Estimates, from a fitted model

# ML-estimated coefficient of linear thermal expansion [10⁻⁶/K]
Ni2O | 12.7
Li3Si9Cu36C | 16.3
MoC2 | 5.3
cesium strontium chloride | 32.5
LiZr2YbO6 | 8.0
indigane (Pnma) | 25.0
Ti3Si0.6Ge0.4C2 (P6_3/mmc) | 9.3
Fe2.5Ti0.5O4 | 9.8
LiMo2H3O8 | 23.7
P2SB | 9.8
RbMnH4Br3O2 | 28.1
chromium diarsenide | 11.8
CoHS2 (Pnma) | 12.4
Mo0.8V0.2 | 6.1
AlBH10C2 | 28.4
Rh3(PO4)2·8H2O | 20.5